Rough figures, taken from calculations and perturbed at random.

Result for CF on HfNBr (remark: this method failed a lab check: barrier for holes), approximate r2SCAN+rVV10 with HSE06 band edges level, valence band offset of HfNBr with respect to CF: 1.62 eV.
System: the (Mo(In)–C(O)) defect complex in cubic In2O3 (remark: a level of C_O–Mo_In may be missing); functional: approximate HSE06; metastable (2+/3+) triple donor level below the conduction band: 0.35 eV.
When Mg0.5Hg0.5Te/Mg0.8125Hg0.1875Te, (001) orientation, at the in-plane lattice constant of CdTe is treated with approximate HSE06 with spin–orbit coupling, the conduction band offset of Hg0.1875Mg0.8125Te with respect to Hg0.5Mg0.5Te is 0.45 eV.
The approximate HSE06 functional places the pairing energy (positive means attraction) for (V(O)-H(i))••• from V(O)•• + H(i)• for the (H(i)–V(O)) defect complex in InGaZnO4 (P2/m, an ordered alloy) (remark: v_O–H_i(+3) may not be converged) at about -0.2 eV.
Question: For the hexagonal Ti2AlC(0001)/zinc-blende ZnTe(110) interface (remark: this method failed a lab check: work of separation), what is the ideal work of separation in approximate r2SCAN+rVV10? Answer: about 2.38 J m-2.
Within approximate HSE06, the (2+/3+) triple donor level above the valence band for the (C(i)–Al(C)) defect complex in C (Fd-3m) (remark: Al_C–C_i(+3) has rearranged away from the named sites; Al_C–C_i(+3) may not be converged; Al_C–C_i(+2) has rearranged away from the named sites) comes to about 0.6 eV.
In the case of a WTeSe/HfNBr heterobilayer, the conduction band offset of WTeSe with respect to HfNBr from approximate r2SCAN+rVV10 with HSE06 band edges is 0.18 eV.
The table lists the approximate HSE06 (Ansatz, unrelaxed, k points: 2) electron SBH shift for the Ga impurity occupying Si site 1 in the amorphous Ti0.50Si0.50 contact film on Si (sample 6, neighbouring atoms: 2 Ti and 4 Si) as 0.19 eV.
If you need the metastable (2-/-) double acceptor level above the valence band for the (V(La)–N(O)) defect complex in hexagonal La2O3, approximate HSE06 gives 2.72 eV.
The value we adopt for the approximate HSE06 pairing energy (positive means attraction) for neutral pair from neutral constituents of the (H(i)–V(Si)) defect complex in Si is about 2.36 eV.
